Estimates from a network trained on simulations for materials that may not exist (not first-principles results)

formula & symmetry & case & theory & remark & result \\
\hline
Zn0.875Cd0.125S0.625Te0.375/In0.4375Ga0.5625As0.1875P0.8125 on GaAs(110) & - & - & ML-HSE06 + spin-orbit coupling & this method failed a lab check & hole barrier from the first layer into the second -0.2 eV \\
CsPt(CN)3 & Fm-3m & at 300 K & ML-r²SCAN & - & isotopically pure lattice thermal conductivity 1.5 W/(m K) \\
monolayer PtSe2 contacted by Ag(110) & - & - & ML-r2SCAN+rVV10 with HSE06 band edges & this method failed a lab check & electron barrier 0.7 eV \\
monoclinic CsKCdBr4 & P21/m, No. 11 & - & ML-r2SCAN+rVV10 & - & hole mass 1.4 m_e \\
trigonal Al9InGa2Ag3Sb15 & P-31c, No. 163 & (0001) surface plane & ML-r²SCAN & - & surface energy 0.4 J/m² \\
monolayer TiS3 contacted by Al(110) & - & - & ML-r2SCAN+rVV10 with HSE06 band edges & this method failed a lab check & electron barrier 0.1 eV \\
a-Hf–Zr–Zn–Ti–O (14.6 at.% Hf, 9.6 at.% Zr, 6.8 at.% Zn, 4.6 at.% Ti and 64.4 at.% O) & - & - & ML-r2SCAN+rVV10 & a learned potential made the glass & formation energy -3.4 eV/atom \\
amorphous Ge69Sb14Se17 & - & - & ML-r2SCAN with HSE06's shift & a learned potential made the glass; this method failed a lab check & estimated Tauc gap 0.3 eV \\
KCl(100) covered by LaZn(111), lattice match 2 & - & - & ML-r2SCAN+rVV10 with HSE06 band edges & this method failed a lab check & electron barrier 1.2 eV \\
orthorhombic AlGa4Ni10Ag4Sn & Pmmm, No. 47 & - & ML-r²SCAN & - & bulk modulus 159 GPa \\
β-Al1.25In0.5Ga0.25O3/β-Al0.25In0.5Ga1.25O3 heterojunction on a (001) β-Ga2O3 substrate & - & - & an ML model of a dielectric-dependent hybrid + spin-orbit coupling & this method failed a lab check & hole barrier from the first layer into the second -0.3 eV \\
Hf(CO3)2 & P21/c & interstitial H & ML-HSE & further charges may be stable & transition level above valence band (+1/0) 4.1 eV \\
Hf3SnO8 & I-42m & Hf vacancy & an ML model of the study of a defect (r2SCAN+rVV10, against HSE06's band edges) & further charges may be stable & defect's formation energy in mid-gap, under the growth that favours it 1.9 eV \\
tetragonal Cd4TeS3 & I-42m, No. 121 & - & ML-r²SCAN & without LO-TO splitting & highest zone-center phonon 276 cm⁻¹ \\
tetragonal Mg2HgZnSe4 & I-42m, No. 121 & aluminum-for-zinc substitution & ML-r2SCAN+rVV10 with HSE06 band edges & further charges may be stable & transition level above valence band (+1/0) 2.1 eV \\
a-Si–Al–O–N (20.3 at.% Si, 18.8 at.% Al, 45.1 at.% O and 15.8 at.% N) & - & - & ML-r²SCAN & a learned potential made the glass & estimated gap with tail states 3.6 eV \\
rhombohedral InP2S6 & R3, No. 146 & - & ML-r²SCAN & - & shear modulus 9 GPa \\
CaAuAl2 & P-3m1 & - & ML-r²SCAN & - & estimated band gap 0.0 eV \\
Tl2NiTiO6 & C2/m & - & ML-r2SCAN+U & - & electron effective mass 0.3 electron masses \\
monoclinic PbZnAt4 & P2/m, No. 10 & - & ML-r2SCAN+rVV10 & - & hole mass 0.7 m_e \\
La2Co2Ga & P4/mbm & - & ML-r²SCAN & - & estimated band gap 0.0 eV \\
AuSn(0001)/trigonal SiO2(01-11) & - & - & ML-r2SCAN+rVV10 & this method failed a lab check & work of separation 0.9 J/m² \\
Nb3Au(111)/PdTe2(0001) & - & - & ML-r2SCAN+rVV10 & this method failed a lab check & work of separation 2.8 J/m² \\
triclinic Ba21Sr16Ge3Sb24 & P1, No. 1 & - & ML-r²SCAN & - & mean lattice thermal conductivity with one isotope of each element at 300 K by the Boltzmann equation in r2SCAN 0.8 W/(m K) \\